Surrogate-model predictions

{"formula": "wurtzite GaN", "sg": "P63mc, No. 186", "case": "(Mg_Ga + V_Ga) complex", "xc": "estimated HSE06", "complex binding energy (Mg_Ga¹⁻ + V_Ga³⁻ -> (Mg_Ga-V_Ga)⁴⁻, positive if bound) [eV]": -1.33}